Approximate values: calculated results with some random noise added.

For reference, the approximate r2SCAN (Ansatz, on a learned potential's structure, mesh ang: 32) per-defect segregation energy for the Cu Σ3(111) GB with a vacancy at the tight site (3× supercell) is about -0.08 eV.
For the Ru (20-21) GB with S_i (site 1) + O_Ru (loose site), approximate r2SCAN (VASP, on a learned potential's structure, coarse mesh) gives the per-defect segregation energy as -1.8 eV.
The approximate DFT-r2SCAN number for the per-defect segregation energy of the Σ11(113) Ir GB co-doped with H (interstitial positions 1 and 2), O (large-volume substitutional site) and Si (small-volume substitutional site) in a 2-fold cell is about -0.80 eV.
For the per-defect segregation energy of the Mo Σ13(320) GB with co-segregated interstitial S (site 1) and interstitial C (site 2), approximate DFT-r2SCAN yields -2.68 eV.
The approximate r2SCAN (Ansatz, relaxing) prediction for the per-defect segregation energy of the Ru (10-11) GB decorated with O on the dilated substitutional site is -0.68 eV.
Within approximate LDA (VASP, on a learned potential's structure, mesh ang: 32), the per-defect segregation energy for a Σ27(115) grain boundary in Ir with B in hole 1 and S for its roomy atom and Si for its tight atom comes to about -1.29 eV.
Checked the approximate DFT-r2SCAN per-defect segregation energy for a Σ11(113) grain boundary in Mo with O in hole 2 and got about -2.0 eV.
For a Σ9(114) grain boundary in Cu with O in hole 1 and O for its roomy atom, approximate r2SCAN (Ansatz, relaxing) gives the per-defect segregation energy as about -0.36 eV.
When the H-decorated Σ7(123) GB in W (interstitial position 2) is treated with approximate HSE06 (VASP, on a learned potential's structure, mesh ang: 19), the per-defect segregation energy is -1.01 eV.
What does approximate r2SCAN (VASP, on a learned potential's structure, cutoff ev: 450, mesh ang: 32) give for the per-defect segregation energy of the P-segregated Σ5(210) boundary in Ir (interstitial position 1)? -2.39 eV.
Based on approximate r2SCAN (VASP, on a learned potential's structure, coarse mesh), the per-defect segregation energy for the P-segregated Σ5(210) boundary in Ir (interstitial position 1) is estimated at about -2.40 eV.
For the per-defect segregation energy for a Σ27(115) grain boundary in Cu with O at interstitial site 2 and substitutional S at the loose site, the approximate DFT-r2SCAN value is -0.4 eV.
Approximate r2SCAN (VASP, on a learned potential's structure, cutoff ev: 450, mesh ang: 32, semicore: True) predicts the per-defect segregation energy for a Σ13(510) GB in molybdenum with a substitutional sulfur solute at the expanded site to be -0.87 eV.
With the approximate HSE06 (VASP, on a learned potential's structure, coarse mesh) functional, the per-defect segregation energy for the Rh Σ11(113) grain boundary with O at interstitial site 1 works out to -0.8 eV.
For a Σ3(112) grain boundary in Mo with O for its roomy atom, in a 2-fold cell, the per-defect segregation energy expected from approximate r2SCAN (VASP, on a learned potential's structure, cutoff ev: 450, mesh ang: 32, semicore: True) is about -0.43 eV.
The entry for a Σ5 twist (100) grain boundary in W with N in hole 2 records the approximate r2SCAN (Ansatz, on a learned potential's structure, grain ang: 16, mesh ang: 32, relaxed ang: 10) per-defect segregation energy as -3.41 eV.
The per-defect segregation energy for the O-doped Ru (10-15) GB (model 2, interstitial site 2), according to approximate DFT-r2SCAN, is about -2.15 eV.
The approximate r2SCAN (VASP, on a learned potential's structure, coarse mesh) result for the per-defect segregation energy of Rh Σ7(123) GB + H_i (site 1) + S_i (site 3) + H_Rh (loose site) + P_Rh (tight site) is about -1.05 eV.
